formula & space group & theory & dip position in the reflection spectrum [nm] \\
\hline
AuRh2Si & Pnma & ML-r²SCAN & 482 \\
W3Pd17Ag6Zn3Al2 & C2/m & ML-r²SCAN & 563 \\
Ba3Zn4 & P-1 & ML-r²SCAN & 450 \\
Cu2Sc3K4Ge3Se8S4 & P2/m & ML-r²SCAN & 535 \\
Y6OsIr5 & Immm & ML-r²SCAN & 430 \\
Cd2Ni & Fd-3m & ML-r²SCAN & 567 \\
CuPd3Ba4 & Pmm2 & ML-r²SCAN & 486 \\
Ni4Hf4La3P4 & Pm & ML-r²SCAN & 529 \\
InPt2PdSr8 & P2/m & ML-r²SCAN & 413 \\
CoNi2O4 & Fd-3m & ML-r²SCAN+U & 492 \\
Al3Pd3Ga2Ca & Amm2 & ML-r²SCAN & 485 \\
Ga2Al4V3 & C2 & ML-r²SCAN & 470 \\
Au6F5 & C2/m & ML-r²SCAN & 523 \\
Au17Ag9Gd & Cm & ML-r²SCAN & 428 \\
Co6Ca3Sr2BaSi6 & R-3m & ML-r²SCAN & 473 \\
CrBi10SO10 & I-4 & ML-r²SCAN & 577 \\
Sr2InGa4Sn3 & P-4m2 & ML-r²SCAN & 599 \\
ZrAl2Ga2 & Cmcm & ML-r²SCAN & 592 \\
BiYSbTe & F-43m & ML-r²SCAN+rVV10 & 518 \\
Si3Ni24SnB4 & Cmmm & ML-r²SCAN & 481 \\
Y3Rh4Ni & P4/mmm & ML-r²SCAN & 448 \\
GaIr2ZrLa & I-4m2 & ML-r²SCAN & 634 \\
BiTb6As2Te3 & Cm & ML-r²SCAN & 679 \\
Co3HfSr2Ba2Ge3 & Amm2 & ML-r²SCAN & 501 \\
Sc2LaAs2 & I4/mmm & ML-r²SCAN & 563 \\
In2Ni2Ti & Pmmn & ML-r²SCAN & 499 \\
CoEu & Pm-3m & ML-r²SCAN & 586 \\
Bi3SnAg4Sr2 & P-4m2 & ML-r²SCAN & 621 \\
Tm2HfMgGe2 & P63/mmc & ML-r²SCAN & 574 \\
Y6CSe5 & C2/m & ML-r²SCAN+rVV10 & 514 \\
Zn2Cd2La & I4/mmm & ML-r²SCAN & 489 \\
Ni4Lu10La3Sb5 & Immm & ML-r²SCAN+rVV10 & 502 \\